Calculated results with some random noise added

wurtzite AlN, nearest-neighbour configuration of the Ca-on-Al substitution and the Ge_Al substitutional defect by approximate HSE06 → thermodynamic charge transition level (+1/0) from the valence band 1.26 eV
4H-carborundum, complex of vanadium on the Si site and P on the C site by approximate HSE06 → binding energy Eb (energy cost of separating the pair) for (P_C–vanadium_Si)^{+1} formed from P_C^{+1} + vanadium_Si^{0} 0.65 eV
monoclinic HfO2, La at a Hf site beside Al replacing a Hf atom by approximate HSE06 → binding energy for E_F pinned at the conduction band's bottom 0.13 eV
silicon, nearest-neighbor pair of a C atom occupying a Si site and Au substituting for Si by approximate HSE06 (remark: at or just beyond a band edge in HSE06) → transition level for -1/-2 relative to the VBM 0.87 eV
m-ZrO2, one Al atom in place of a host Zr atom immediately neighbouring Ta at a site normally held by Zr by approximate HSE06 → binding energy for Al_Zr(0) + Ta_Zr(+1) → Al_Zr–Ta_Zr(+1) -0.01 eV
α-quartz SiO2, C on O's site next to interstitial H by approximate HSE06 → energy gain upon C_O(-1) + H_i(+1) → C_O–H_i(0) 4.7 eV